Task: estimate the ML-r2SCAN result for the (11-20) surface of Ba6PtGeSb in P-6.
Answer: surface energy 0.42 J/m2

Q: What does ML-r2SCAN+rVV10 give for amorphous germanium-antimony-tellurium (14 at.% Ge, 34 at.% Sb and 52 at.% Te) (remark: a learned potential made the glass)?
A: The density is 5.79 g/cm³.

Q: What does ML-HSE06 give for Cu7Cr8SbO32 in P-1?
A: The estimated band gap is 0.41 eV.

Q: What does ML-r2SCAN with HSE06 band edges give for Be at the Cu position in chalcopyrite-type CuPN2 (remark: further charges may be stable)?
A: The transition level above valence band (+1/0) is 3.18 eV.

Q: What does ML-r2SCAN give for Li8Ti3Cd4SiO16 in Imm2?
A: The electron effective mass is 0.96 m_e.

Q: What does ML-r2SCAN+rVV10 give for a-Ba14.9Nb11.9Y11.5O61.8 (remark: a learned potential made the glass)?
A: The density is 5.08 g/cm³.

Q: What does ML-PBEsol give for Y3Zr3InPt in Cm?
A: The estimated band gap is 0.00 eV.

Q: What does ML-r2SCAN give for a Zr/AlGaSb2(110) stack?
A: The interface energy is -0.55 J/m².

Q: What does ML-r2SCAN give for a single Ho ↔ Rh site swap in HoRh3 in Pm-3m (charge: 0)?
A: The energy to exchange two nearby atoms is 2.47 eV.

Task: estimate the ML-r2SCAN with HSE06's shift result for amorphous yttrium-germanium-selenium (23 at.% Y, 54 at.% Ge and 23 at.% Se) (remark: a learned potential made the glass; this method failed a lab check).
Answer: estimated Tauc gap 1.23 eV

Q: What does ML-r2SCAN give for the (11-20) surface of K8Mg4Sn21Ge6 in P61?
A: The ionization potential is 3.49 eV.

Q: What does ML-HSE06+SOC give for the GaAsP (P content 93.75%)/AlAsP (P content 18.75%) interface, coherently strained to (001)-oriented GaAs (remark: this method failed a lab check)?
A: The hole barrier from the first layer into the second is 0.39 eV.

Q: What does ML-HSE06 give for YNa2SbS4 in P2/m?
A: The estimated band gap is 1.98 eV.

Q: What does ML-HSE06 give for (NH4)2PtF6 in Fm-3m?
A: The estimated band gap is 4.68 eV.

Task: estimate the ML-r2SCAN+rVV10 result for amorphous germanium-antimony-sulfur (12 at.% Ge, 18 at.% Sb and 70 at.% S) (remark: a learned potential made the glass).
Answer: formation energy -0.16 eV/atom

Task: estimate the ML-r2SCAN+rVV10 result for ML BiOBr/Pt(110).
Answer: unrelaxed work of separation 0.72 J/m²

Task: estimate the ML-RPBE result for the LiTbSi(11-21) surface in P-62m.
Answer: adsorption energy of CO by RPBE -1.23 eV

Task: estimate the ML-r2SCAN result for a neutral Au vacancy in Ca4PtAu in P4/mmm (Au-rich limit).
Answer: formation energy 1.94 eV

Q: What does ML-r2SCAN give for Zr4P3C6 in P63/mmc?
A: The estimated band gap is 0.00 eV.

Task: estimate the ML-r2SCAN result for W2NiCu in C2/c.
Answer: shear modulus 98 GPa

Task: estimate the ML model of a dielectric-dependent hybrid+SOC result for the KTaO3/PbTi0.25Ge0.75O3 interface, coherently strained to (001)-oriented LSAT (remark: this method failed a lab check).
Answer: electron barrier from the first layer into the second 0.04 eV

Task: estimate the ML-r2SCAN+rVV10 result for YSn2Bi in P4/mmm.
Answer: bulk modulus 65 GPa

Q: What does ML-r2SCAN give for MoSi in P213?
A: The resistivity at 300 K is 36.4 μΩ cm.

Task: estimate the ML-r2SCAN+rVV10 result for the Pd5Te3(101) surface in P21.
Answer: work function 4.85 eV

Task: estimate the ML-r2SCAN, quasi-harmonic to first order result for Na3OI in Pm-3m.
Answer: mean linear thermal expansion at 300 K by r2SCAN 28.9 10⁻⁶/K

Q: What does ML-r2SCAN+U give for Rb2MnF5 in P4/mmm?
A: The bulk modulus is 30.7 GPa.

Q: What does ML-r2SCAN give for the Sc2ZrGaC(102) surface in P4/mmm?
A: The work function is 3.13 eV.

Q: What does ML-r2SCAN give for CaGa2Ge2 in R-3m?
A: The estimated band gap is 0.00 eV.

Q: What does ML-r2SCAN+rVV10 give for Eu3SrNi in Cc?
A: The shear modulus is 10.3 GPa.

Q: What does ML-r2SCAN+rVV10 with HSE06 band edges give for cubic CdF2(111) contacted by tetragonal TaAs(001) (remark: this method failed a lab check)?
A: The electron barrier is 0.21 eV.

Q: What does ML-r2SCAN+rVV10 give for monolayer SnSe2 on Mo(111)?
A: The unrelaxed work of separation is 6.47 J/m².

Task: estimate the ML-PBEsol result for the YThAs2(001) surface in I41/amd.
Answer: work function 3.25 eV